Estimated by a model fitted to DFT

Within estimated r2SCAN+rVV10, the Pa-3 copper disulfide (100)/Fm-3m titanium nitride (100) interface is found to have a work of separation of 1.39 J/m².
Within estimated r2SCAN+rVV10, the P63/mmc Ta3AlC2(0001)/P63/mmc dysprosium(10-10) interface is found to have a work of separation of 3.27 J/m².
the R-3m RbHoO2(10-14)/P42/nmc hafnium oxide (100) interface was studied in estimated r2SCAN+rVV10, where its work of separation equals 1.7 J/m².
the P6/mmm niobium diboride (11-20)/Fm-3m rhodium(100) interface was studied in estimated r2SCAN+rVV10, where its work of separation equals 5.2 J/m².
the I41/amd tin(101)/I41/amd terbium phosphate (110) interface was studied in estimated r2SCAN+rVV10 (remark: this method failed a lab check: work of separation), where its work of separation equals 0.39 J/m².
Hf(0001) on Ti-ended Ti2AlC(0001) (211 MAX structure) was studied in estimated r2SCAN+rVV10 (remark: this method has passed no lab check, and failed one on pairs that react), where its work of separation equals 4.2 J/m².
the Pm-3m nickel monoaluminide (110)/I4/m Nb5Se4(110) interface was studied in estimated r2SCAN+rVV10, where its work of separation equals 1.52 J/m².
Within estimated r2SCAN+rVV10, the Pm-3m YZn(100)/P-3m1 SrMg2N2(10-11) interface (remark: this method failed a lab check: work of separation) is found to have a work of separation of 1.52 J/m².